Machine-learning estimates, not calculations

Within ML-predicted r2SCAN+rVV10, BeTe(111)B on top of ZrCl2(0001) is found to have an ideal work of separation of 0.17 J m⁻².
Hf5Si3(10-10) on top of Ru5Si3(110) was studied in ML-predicted r2SCAN+rVV10, where its ideal work of separation equals 4.87 J m⁻².
HfW2(100) on top of B6O(01-12) was studied in ML-predicted r2SCAN+rVV10 (remark: this method failed a lab check: work of separation), where its ideal work of separation equals 4.85 J m⁻².
Pm-3m LaPd3(100) on Imm2 Cu2SnTe3(010) was studied in ML-predicted r2SCAN+rVV10, where its ideal work of separation equals 1.89 J m⁻².
P-6m2 TaN(10-10) on Fm-3m CrN(100) was studied in ML-predicted r2SCAN+rVV10 (remark: this method failed a lab check: work of separation), where its ideal work of separation equals 3.89 J m⁻².
Within ML-predicted r2SCAN+rVV10, Nd2O2Se(0001) on top of BeS(111)B is found to have an ideal work of separation of 1.32 J m⁻².
Mg(0001) on top of CrB4(001) was studied in ML-predicted r2SCAN+rVV10, where its ideal work of separation equals 2.4 J m⁻².
Within ML-predicted r2SCAN+rVV10, Immm Li2PdO2(001) on P-3m1 CaI2(0001) is found to have an ideal work of separation of 0.23 J m⁻².
Within ML-predicted r2SCAN+rVV10, Fe3Si(111) on top of Ta5B6(010) is found to have an ideal work of separation of 4.86 J m⁻².
Pd7Se2(10-1) on top of TiAlN2(001) [rock salt (100)] was studied in ML-predicted r2SCAN+rVV10, where its ideal work of separation equals 2.49 J m⁻².
VN(100) on top of SrTl(110) was studied in ML-predicted r2SCAN+rVV10, where its ideal work of separation equals 1.23 J m⁻².
NbP(101) on top of Ba5Ta4O15(0001) was studied in ML-predicted r2SCAN+rVV10 (remark: this method failed a lab check: work of separation), where its ideal work of separation equals 0.36 J m⁻².
Within ML-predicted r2SCAN+rVV10, β-MoTe2(001) on top of SnO2(110) (remark: this method failed a lab check: work of separation) is found to have an ideal work of separation of 0.43 J m⁻².
Within ML-predicted r2SCAN+rVV10, α-W(111) on top of YbIn(100) is found to have an ideal work of separation of 3.4 J m⁻².
YGa2(10-11) on top of MoSi2(101) was studied in ML-predicted r2SCAN+rVV10, where its ideal work of separation equals 2.39 J m⁻².
Within ML-predicted r2SCAN+rVV10, P6/mmm HfB2(10-11) on P2/c InTaO4(110) (remark: this method failed a lab check: work of separation) is found to have an ideal work of separation of 2.14 J m⁻².
PdTe(10-10) on top of Co2MnGe(110) was studied in ML-predicted r2SCAN+rVV10, where its ideal work of separation equals 2.15 J m⁻².
Hf(0001) on a Nb-terminated NbB2(0001) (aluminium diboride type) substrate was studied in ML-predicted r2SCAN+rVV10 (remark: this method has passed no lab check, and failed one on pairs that react), where its ideal work of separation equals 4.67 J m⁻².
Zr5Al3C(10-10) on top of Cu2ZnGeTe4(001) was studied in ML-predicted r2SCAN+rVV10 (remark: this method failed a lab check: work of separation), where its ideal work of separation equals 2.3 J m⁻².
Within ML-predicted r2SCAN+rVV10, RuAl2(101) on top of Ar(100) is found to have an ideal work of separation of 0.17 J m⁻².
Within ML-predicted r2SCAN+rVV10, P4/mmm PdHg(110) on F-43m CuI(111)A (remark: this method failed a lab check: work of separation) is found to have an ideal work of separation of 0.71 J m⁻².
Ti3AlN(110) on top of Pt2Si(100) was studied in ML-predicted r2SCAN+rVV10, where its ideal work of separation equals 4.8 J m⁻².
Within ML-predicted r2SCAN+rVV10, PtSi(011) on top of PdSi(011) is found to have an ideal work of separation of 2.92 J m⁻².
P63/mmc Tl(0001) on Im-3m V(110) was studied in ML-predicted r2SCAN+rVV10, where its ideal work of separation equals 2.17 J m⁻².